Estimated by a model fitted to DFT

| Compound | Space group | System | Theory | Remark | Result |
|---|---|---|---|---|---|
| InGaZnO4 | P2/m | Al on Ga's site next to Sr on Ga's site, an ordered alloy | estimated hybrid DFT (HSE06) | - | complex binding energy (energy cost of separating the pair) for neutral defects 0.13 eV |
| B4 zinc oxide | - | complex formed by a C atom occupying an O lattice site and a Ca atom occupying a Zn lattice site | estimated hybrid DFT (HSE06) | shallow levels aren't counted | charge-state transition level (2+/1+) referenced to the VBM 0.89 eV |
| Cu2O (copper(I) oxide) | Pn-3m, no. 224 | complex formed by a Ba atom occupying a Cu lattice site and a Cu interstitial | ML-predicted hybrid DFT (HSE06) | - | complex binding energy (energy cost of separating the pair) for Ba_{Cu}^{1+} + Cu_{i}^{1-} -> (Ba_{Cu}-Cu_{i})^{0} 0.84 eV |
| 3C-SiC | F-43m | Ge on Si's site next to Ti on C's site | ML-predicted hybrid DFT (HSE06) | shallow levels aren't counted | charge-state transition level (2+/1+) referenced to the VBM 0.52 eV |
| zinc-blende ZnSe | F-43m, no. 216 | complex formed by a Mn atom occupying a Zn lattice site and a Se-site vacancy | ML-estimated hybrid DFT (HSE06) | shallow levels aren't counted | charge-state transition level (0/1-) under the CBM 0.61 eV |
| zinc-blende ZnS | - | complex formed by an O atom occupying a S lattice site and an interstitial Be atom | ML-hybrid DFT (HSE06) | - | complex binding energy (energy cost of separating the pair) for neutral defects 0.67 eV |
| α-quartz SiO2 | P3221 | F on O's site next to interstitial K | ML-estimated hybrid DFT (HSE06) | - | complex binding energy (energy cost of separating the pair) for F_{O}^{1-} + K_{i}^{1-} -> (F_{O}-K_{i})^{2-} 0 eV |
| rutile tin dioxide | P42/mnm, no. 136 | complex formed by a C atom occupying an O lattice site and a Nb atom occupying a Sn lattice site | ML-predicted hybrid DFT (HSE06) | shallow levels aren't counted | charge-state transition level (5+/3+) referenced to the VBM 1.23 eV |
| Si3N4 | P63/m | Cd migration by the interstitial mechanism, β-phase, charge +1 | ML-DFT (r2SCAN) | - | migration barrier 0.11 eV |
| zinc-blende SiGe | F-43m | O on Si's site next to interstitial O, an ordered alloy | estimated hybrid DFT (HSE06) | shallow levels aren't counted | charge-state transition level (1+/0) under the CBM 0.86 eV |
| monoclinic hafnia | - | complex formed by a Fe atom occupying a Hf lattice site and an interstitial vanadium atom | ML-estimated hybrid DFT (HSE06) | shallow levels aren't counted | charge-state transition level (2-/3-) referenced to the VBM 5.45 eV |
| sinoite (disilicon dinitride oxide) | - | complex formed by a N-on-O antisite and a Sr atom occupying a Si lattice site | estimated hybrid DFT (HSE06) | - | complex binding energy (energy cost of separating the pair) for N_{O}^{0} + Sr_{Si}^{2+} -> (N_{O}-Sr_{Si})^{2+} 2.42 eV |